Values estimated by a neural network for known or invented materials (not first-principles results).

ML-r2SCAN gives NiReO3 in No. 148 a K_0 of 211 GPa. ML-r2SCAN predicts that IrRh on amorphous HfO2 (remark: a learned potential made the glass; this method failed a lab check) has a metal gate effective work function of 4.75 eV.